Surrogate-model predictions for real and hypothetical materials (not simulated directly).

ML-DFT (r2SCAN) run on Mo/AlN(10-10) interface finished: γ_int = 2.88 J m⁻²
ML-DFT (r2SCAN) run on LaGe/H-terminated diamond(001) interface finished: γ_int = 1.03 J m⁻²
ML-DFT (r2SCAN) run on LaSe/4H-SiC(000-1) interface finished: γ_int = 2.01 J m⁻²
ML-DFT (r2SCAN) run on Ti3Pd5/GaN(000-1) interface finished: γ_int = 0.83 J m⁻²
ML-DFT (r2SCAN) run on YIn3/AlP(001) interface finished: γ_int = 0.46 J m⁻²
ML-DFT (r2SCAN) run on TaPd3/F-terminated diamond(111) interface finished: γ_int = -3.57 J m⁻²
ML-DFT (r2SCAN) run on WGe2/AlGaSb2(001) interface finished: γ_int = 1.22 J m⁻²
ML-DFT (r2SCAN) run on SrSi on InGaAs2(001) finished: γ_int = -0.75 J m⁻²
ML-DFT (r2SCAN) run on Hf2Cu/diamond(111) interface finished: γ_int = 2.24 J m⁻²
ML-DFT (r2SCAN) run on PtSn4/AlP(110) interface finished: γ_int = 0.89 J m⁻²
ML-DFT (r2SCAN) run on TaSn2/BeTe(110) interface finished: γ_int = 0.90 J m⁻²
ML-DFT (r2SCAN) run on HfH2/SiGe(001) interface finished: γ_int = 0.99 J m⁻²
ML-DFT (r2SCAN) run on Ag3Sb on GaSb(001) finished: γ_int = 0.52 J m⁻²
ML-DFT (r2SCAN) run on HfMo2 on β-Ga2O3(010) finished: γ_int = -0.90 J m⁻²
ML-DFT (r2SCAN) run on WNi4/AlAs(001) interface finished: γ_int = 0.92 J m⁻²
ML-DFT (r2SCAN) run on ScNi2/SiGe(001) interface finished: γ_int = -0.11 J m⁻²
ML-DFT (r2SCAN) run on Cr/Si(001) interface, with Ag segregated at the interface finished: γ_int = 1.17 J m⁻²
ML-DFT (r2SCAN) run on MnCoSi on AlSb(001) finished: γ_int = 2.36 J m⁻²
ML-DFT (r2SCAN) run on NbGa3/GaN(0001) interface finished: γ_int = 1.20 J m⁻²
ML-DFT (r2SCAN) run on MgCu2/3C-SiC(001) interface finished: γ_int = 1.82 J m⁻²
ML-DFT (r2SCAN) run on Mo/AlSb(110) interface finished: γ_int = 1.18 J m⁻²
ML-DFT (r2SCAN) run on Sm/SiGe(110) interface finished: γ_int = -2.27 J m⁻²
ML-DFT (r2SCAN) run on TaPd2/Si(110) interface, with Sn segregated at the interface finished: γ_int = 0.21 J m⁻²
ML-DFT (r2SCAN) run on IrSn/3C-SiC(001) interface finished: γ_int = 1.20 J m⁻²